Surrogate-model predictions

With ML-estimated r2SCAN+rVV10, we obtain for a film of Pt2Ge(10-10) on Cu3Sn(001) a work of separation of 2.55 J m⁻².

Calculations on a film of CaH2(100) on Zr3GeO8(001) with ML-estimated r2SCAN+rVV10 yield a work of separation of 2.03 J m⁻².

Calculations on a film of RuO2(101) on Ti2C(111) with ML-estimated r2SCAN+rVV10 yield a work of separation of 6.46 J m⁻².

Calculations on a film of WTe2(001) on ZnAl2S4(111) with ML-estimated r2SCAN+rVV10 (remark: this method failed a lab check: work of separation) yield a work of separation of 0.67 J m⁻².

Calculations on a film of Dy(0001) on Nb2AlC(0001) with ML-estimated r2SCAN+rVV10 yield a work of separation of 3.47 J m⁻².

With ML-estimated r2SCAN+rVV10, we obtain for a film of PtSn(10-10) on PdSe2(001) (remark: this method failed a lab check: work of separation) a work of separation of 0.71 J m⁻².

Calculations on P63/mmc Hf(0001) on P-62m Pd2Si(11-21) with ML-estimated r2SCAN+rVV10 yield a work of separation of 3.96 J m⁻².

With ML-estimated r2SCAN+rVV10, we obtain for Os(0001) on Ga2O3(11−20) (corundum structure) (remark: this method failed a lab check: a work of adhesion's change between two substrates) a work of separation of 2.14 J m⁻².

Calculations on a film of CoPt(100) on trigonal SiO2(10-10) with ML-estimated r2SCAN+rVV10 (remark: this method failed a lab check: work of separation) yield a work of separation of 2.25 J m⁻².

With ML-estimated r2SCAN+rVV10, we obtain for F-43m NbFeSb(110) on F-43m GaSb(110) a work of separation of 2.41 J m⁻².

Calculations on a film of hexagonal BN(0001) on RbHoO2(0001) with ML-estimated r2SCAN+rVV10 yield a work of separation of 0.2 J m⁻².

Calculations on Pn-3m Ag2O(110) on Pa-3 MgSe2(110) with ML-estimated r2SCAN+rVV10 yield a work of separation of 1.68 J m⁻².

With ML-estimated r2SCAN+rVV10, we obtain for a film of V3Ge(110) on Y2C(0001) a work of separation of 2.65 J m⁻².

Calculations on a film of YbPd(111) on Ge2As2Te5(0001) with ML-estimated r2SCAN+rVV10 (remark: this method failed a lab check: work of separation) yield a work of separation of 1.56 J m⁻².

With ML-estimated r2SCAN+rVV10, we obtain for a film of LuMg(110) on TiSe(10-10) a work of separation of 1.85 J m⁻².

With ML-estimated r2SCAN+rVV10, we obtain for a film of ThRh3(110) on Ge3N4(10-10) (remark: this method failed a lab check: work of separation) a work of separation of 3.51 J m⁻².